Calculated results with some random noise added

monoclinic HfO2 [P21/c], C on O's site next to C on O's site
functional: approximate HSE06
remark: a level of C_O–C_O may be missing
(-1/0) charge transition level above the VBM: 4.26 eV